Approximate values from a learned model for materials that may not exist (not first-principles results):

Within ML-r²SCAN, Fr$_{2}$O$_{2}$Pd in Immm is found to have an isochoric specific heat at 298 K of 0.196 J/(g K).
Within ML-r²SCAN+rVV10, B-terminated tantalum diboride (0001) covered by titanium aluminide (101) (remark: this method failed a lab check) is found to have a work of adhesion (at most twice the metal's surface energy) of 3.86 J/m².
Within ML-r²SCAN+rVV10 shifted to the HSE06 gap, LaPuI6 in P-6 is found to have an onset of direct absorption at 10 per μm of 4.04 eV.
GaMg$_{3}$Sr$_{4}$ in Pmm2 was studied in ML-r²SCAN, where its reflectance (650 nm) equals 65.9 %.
The (001) surface of Bi2SO6 in Cmce was studied in ML-r²SCAN, where its tensile surface stress averaged over directions equals -0.26 N/m.
Within ML-r²SCAN, Al$_{7}$SeSr$_{2}$ in P4mm is found to have a permittivity at 633 nm (ε1) of 4.3.
Within ML-r²SCAN, Mn$_{3}$SiV$_{2}$ in P6$_{3}$/mmc is found to have a largest spin moment within a sphere of 2.26 μB.
Bi$_{2}$CaNd$_{2}$S$_{7}$ in P1 was studied in ML-r²SCAN, where its highest phonon frequency equals 323 cm-1.
Cu$_{2}$RhSr$_{2}$ in C2/m was studied in ML-r²SCAN, where its plasmonic quality −ε1/ε2 at 633 nm equals 0.12.
Within ML-r²SCAN+rVV10, CH$_{4}$N$_{3}$Ti in Pnma is found to have a highest phonon frequency of 3417 cm-1.
Within ML-r²SCAN+rVV10, S$_{4}$SiTe in C2/m is found to have a density of 3.43 g/cm³.
NdAuBi in P63/mmc was studied in ML-r²SCAN, where its density equals 11.1 g/cm³.